A fitted model's guesses for materials that may not exist.

Y3Sr on amorphous HfO2; ML-r2SCAN meta-GGA (remark: a learned potential made the glass); unrelaxed Wad 3.39 J m-2
Tl3Nb gate on a-ZrO2, with 2 interfacial O atoms per nm²; ML-r2SCAN meta-GGA (remark: a learned potential made the glass); unrelaxed Wad 1.46 J m-2
Ba3In gate on a-Al2O3, with 2 interfacial O atoms per nm²; ML-r2SCAN meta-GGA (remark: a learned potential made the glass); unrelaxed Wad 2.41 J m-2
crystalline HfLu on amorphous ZrO2; ML-r2SCAN meta-GGA (remark: a learned potential made the glass); unrelaxed Wad 5.09 J m-2
Al3Zr gate on a-Al2O3; ML-r2SCAN meta-GGA (remark: a learned potential made the glass); unrelaxed Wad 1.51 J m-2
Tl3W gate on a-ZrO2; ML-r2SCAN meta-GGA (remark: a learned potential made the glass); unrelaxed Wad 0.44 J m-2
Ni3Sb gate on a-HfSiO4; ML-r2SCAN meta-GGA (remark: a learned potential made the glass); unrelaxed Wad 0.24 J m-2
largely disordered HfNi gate on a-ZrO2; ML-r2SCAN meta-GGA (remark: a learned potential made the glass); unrelaxed Wad 4.53 J m-2
Y3Pt gate on a-SiO2; ML-r2SCAN meta-GGA (remark: a learned potential made the glass); unrelaxed Wad 3.08 J m-2
AuRe gate on a-HfO2; ML-r2SCAN meta-GGA (remark: a learned potential made the glass); unrelaxed Wad 0.63 J m-2
Nb3Ru gate on a-HfSiO4; ML-r2SCAN meta-GGA (remark: a learned potential made the glass); unrelaxed Wad 2.01 J m-2
crystalline TiVN2 on amorphous ZrO2; ML-r2SCAN meta-GGA (remark: a learned potential made the glass); unrelaxed Wad 1.84 J m-2
AlSi3 gate on a-Al2O3; ML-r2SCAN meta-GGA (remark: a learned potential made the glass); unrelaxed Wad 2.01 J m-2
crystalline NbWC2 gate on a-SiO2; ML-r2SCAN meta-GGA (remark: a learned potential made the glass); unrelaxed Wad 0.72 J m-2
ScTi gate on a-HfSiO4, with 7 interfacial O atoms per nm²; ML-r2SCAN meta-GGA (remark: a learned potential made the glass); unrelaxed Wad 2.39 J m-2
WSi3 gate on a-HfO2, with 7 interfacial O atoms per nm²; ML-r2SCAN meta-GGA (remark: a learned potential made the glass); unrelaxed Wad 2.69 J m-2